Rough figures, taken from calculations and perturbed at random

Migration of interstitial N in GaSb (F-43m) (zinc-blende, charge 0, unpaired electrons: 1) was studied in approximate r2SCAN (remark: The search reached its limit of time before it had tried every likely hop, so a lower path is likelier than usual; The final single points moved r2SCAN's barrier by +0.23 eV, so it depends on the k-points, or on which electronic state a run finds), where its rate-limiting migration barrier (in all three dimensions) equals 0.57 eV.

Substitutional C on the O site paired with the Be-on-Ga substitution at nearest-neighbour distance in monoclinic Ga2O3 was studied in approximate HSE06, where its E_B (neutral) equals 1.13 eV.

A complex of a V_Ge vacancy and interstitial Li in α-Ge was studied in approximate HSE06 (remark: the atom fills the vacancy), where its -1/-2 ionization level above the VBM equals -0.05 eV.

Within approximate HSE06, niobium replacing a titanium atom paired with yttrium replacing a titanium atom in anatase TiO2 is found to have a binding energy of the neutral pair of 2.59 eV.

Within approximate HSE06, a nearest-neighbor pair of Y on the Hf site and a La atom occupying a Hf site in HfZrO4 (Pc) (an ordered alloy) is found to have an equilibrium binding energy at the conduction band's bottom of -0.46 eV.

The nearest-neighbour pair of interstitial O and the O interstitial in α-quartz SiO2 was studied in approximate HSE06, where its neutral binding energy equals 1.71 eV.

Within approximate HSE06, Cu on Zn's site next to S on O's site in wurtzite ZnO (remark: Cu_Zn–S_O can rearrange into a lower defect) is found to have a ε(+1/0) − E_V of 0.36 eV.

Br migration by the interstitial mechanism in BN (F-43m) (zinc-blende, charge -1) was studied in approximate r2SCAN, where its kinetic barrier to long-range diffusion (in all three dimensions) equals 4.5 eV.

Within approximate HSE06, the As_N-N_i pair in wurtzite GaN is found to have an association energy for As_N(0) + N_i(0) → As_N–N_i(0) of 0.01 eV.

Within approximate HSE06, the nearest-neighbour configuration of the O vacancy and a vacant O site in rhombohedral LaAlO3 (R-3c) is found to have a charge-neutral pair binding energy of 0.11 eV.

A complex of hafnium on the indium site and an indium vacancy in crystalline InGaZnO4, with Ga and Zn ordered in rows was studied in approximate HSE06 (remark: the host may rearrange around Hf_In–v_In(+1); Hf_In–v_In can rearrange into a lower defect; the host may rearrange around v_In(0)), where its reaction energy gain for Hf_In(+1) + v_In(0) → Hf_In–v_In(+1) equals 0.68 eV.

F on O's site next to a vacancy of N in orthorhombic Si2N2O was studied in approximate HSE06 (remark: F_O–v_N can rearrange into a lower defect; v_N can rearrange into a lower defect), where its complex binding energy, F_O(-1) + v_N(-1) → F_O–v_N(-2) equals 0.06 eV.